Estimates from a network trained on simulations.

Compound	Space group	Method	Remark	Minimum lattice thermal conductivity [W/(m K)]
SnGa<sub>8</sub>ZrMgHf	I4<sub>1</sub>md	ML-DFT-r2SCAN	probably metallic, and in good metals electrons carry most of the heat	0.777
AuIn<sub>6</sub>Fe	P4/mmm	ML-DFT-r2SCAN	probably metallic, and in good metals electrons carry most of the heat	0.422
LiTmTe2	R-3m	ML-r2SCAN+rVV10	-	0.426
Ga<sub>4</sub>ThC<sub>4</sub>	I4/m	ML-DFT-r2SCAN	-	1.31
NbSr<sub>3</sub>LiO<sub>6</sub>	R-3c	ML-r2SCAN+U	-	1.17
Ba<sub>2</sub>BO<sub>3</sub>I	P-3m1	ML-DFT-r2SCAN	-	0.528
Sc<sub>4</sub>Ge<sub>2</sub>AsSe	R-3m	ML-r2SCAN+rVV10	probably metallic, and in good metals electrons carry most of the heat	0.84
Co<sub>3</sub>GdBaB<sub>3</sub>F	P4/nmm	ML-DFT-r2SCAN	probably metallic, and in good metals electrons carry most of the heat	1.14
Mn<sub>2</sub>Ba<sub>5</sub>Sb<sub>5</sub>F	Cmcm	ML-r2SCAN+rVV10	-	0.403
PtSb<sub>2</sub>	Pnnm	ML-DFT-r2SCAN	probably metallic, and in good metals electrons carry most of the heat	0.614
SnMn3Rh3P4	P-6m2	ML-DFT-r2SCAN	probably metallic, and in good metals electrons carry most of the heat	1.03
In<sub>4</sub>AuIrY<sub>2</sub>	Amm2	ML-DFT-r2SCAN	probably metallic, and in good metals electrons carry most of the heat	0.572
ZnWHf<sub>2</sub>N	Cmcm	ML-DFT-r2SCAN	probably metallic, and in good metals electrons carry most of the heat	0.99
P<sub>2</sub>SO<sub>6</sub>	P2<sub>1</sub>2<sub>1</sub>2	ML-r2SCAN+rVV10	-	0.92
Al<sub>2</sub>SbN	P-4m2	ML-r2SCAN+rVV10	probably metallic, and in good metals electrons carry most of the heat	1.00
AgCaSi	Imm2	ML-DFT-r2SCAN	probably metallic, and in good metals electrons carry most of the heat	0.821